Estimates for ideal, clean interfaces

Within estimated r2SCAN+rVV10, tetragonal IrO₂ (101) on top of tetragonal HfH₂ (101) is found to have an interfacial work of separation of 4.4 J/m². orthorhombic Nb₂C (100) on top of orthorhombic ZnSiN₂ (100) was studied in estimated r2SCAN+rVV10 (remark: this method failed a lab check: work of separation), where its interfacial work of separation equals 3.4 J/m². Within estimated r2SCAN+rVV10, Fm-3m Au(110) on P6/mmm LaZn5(11-21) is found to have an interfacial work of separation of 2.9 J/m². Within estimated r2SCAN+rVV10, Fddd Ag2SeO4(011) on I-42d CuInSe2(110) is found to have an interfacial work of separation of 0.8 J/m². Within estimated r2SCAN+rVV10, Im-3m W(110) on Pm-3m ScPt3(100) is found to have an interfacial work of separation of 5.2 J/m². cubic YPt₂ (110) on top of orthorhombic Ca₂SnO₄ (101) was studied in estimated r2SCAN+rVV10 (remark: this method failed a lab check: work of separation), where its interfacial work of separation equals 1.6 J/m². Within estimated r2SCAN+rVV10, cubic Nb₃Sn (111) on top of trigonal IrGe₄ (10-10) is found to have an interfacial work of separation of 3.4 J/m². Within estimated r2SCAN+rVV10, cubic ScPd₃ (100) on top of cubic BaS (100) (remark: this method failed a lab check: work of separation) is found to have an interfacial work of separation of 1.2 J/m². hexagonal Hf₅Si₃ (0001) on top of hexagonal Ho (0001) was studied in estimated r2SCAN+rVV10, where its interfacial work of separation equals 3.1 J/m². orthorhombic Ta₅B₆ (010) on top of tetragonal PaAs₂ (001) was studied in estimated r2SCAN+rVV10, where its interfacial work of separation equals 2.4 J/m². Within estimated r2SCAN+rVV10, rhombohedral RbTmO₂ (10-14) on top of monoclinic LiTa₃O₈ (110) is found to have an interfacial work of separation of 0.7 J/m². Within estimated r2SCAN+rVV10, hexagonal MoC (11-20) on top of monoclinic Ni₃Sn₄ (100) is found to have an interfacial work of separation of 4.2 J/m². Within estimated r2SCAN+rVV10, cubic Cu (110) on top of tetragonal Hf₅Te₄ (100) is found to have an interfacial work of separation of 1.3 J/m². cubic MgAu (100) on top of hexagonal HfB₂ (10-11) was studied in estimated r2SCAN+rVV10, where its interfacial work of separation equals 2.3 J/m². Within estimated r2SCAN+rVV10, tetragonal Pt₃Ge (112) on top of orthorhombic Hf₃AlN (010) is found to have an interfacial work of separation of 5.7 J/m². Within estimated r2SCAN+rVV10, hexagonal YCu₅ (10-10) on top of cubic Pb (100) is found to have an interfacial work of separation of 1.7 J/m². Within estimated r2SCAN+rVV10, Fm-3m La(111) on Pm-3m LaB6(111) is found to have an interfacial work of separation of 2.1 J/m². Within estimated r2SCAN+rVV10, cubic K (110) on top of rhombohedral PtCoO₂ (0001) is found to have an interfacial work of separation of 2.8 J/m². tetragonal NbGa₃ (001) on top of hexagonal Re (0001) was studied in estimated r2SCAN+rVV10, where its interfacial work of separation equals 4.1 J/m². orthorhombic YGe (001) on top of hexagonal WN (0001) was studied in estimated r2SCAN+rVV10, where its interfacial work of separation equals 3.4 J/m². I4/mmm HfH2(101) on Fm-3m VN(100) was studied in estimated r2SCAN+rVV10, where its interfacial work of separation equals 2.5 J/m². Pnma FeB(001) on Fm-3m NiSi2(110) was studied in estimated r2SCAN+rVV10, where its interfacial work of separation equals 2.8 J/m². hexagonal Ti₂AlN (0001) on top of triclinic Ca₂V₂O₇ (001) was studied in estimated r2SCAN+rVV10 (remark: this method failed a lab check: work of separation), where its interfacial work of separation equals 2.8 J/m². cubic TbN (100) on top of orthorhombic Sr₃SiO (010) was studied in estimated r2SCAN+rVV10, where its interfacial work of separation equals 1 J/m².